Estimates for ideal, clean interfaces

{"compound": "kesterite Cu2ZnGeTe4(001) on cubic BaZrO3(100)", "method": "ML-r2SCAN+rVV10", "interfacial work of separation [J/m2]": 1.1}